Estimated by a model fitted to DFT

Within estimated r²SCAN+rVV10, a Co2MnSi (110)/Li (110) stack is found to have a work of interfacial separation of 2.1 J/m2.

Within estimated r²SCAN+rVV10, a ScB2 (0001)/Ti3AlC2 (0001) stack is found to have a work of interfacial separation of 8.8 J/m2.

Within estimated r²SCAN+rVV10, Cu3Au(111) on LaAlO3(10−10) (rhombohedral perovskite structure) (remark: this method failed a lab check: a work of adhesion's change between two substrates) is found to have a work of separation (WoS) of 0.88 J/m2.

a NaInSe2 (10-14)/BeSe (100) stack was studied in estimated r²SCAN+rVV10, where its work of interfacial separation equals 0.62 J/m2.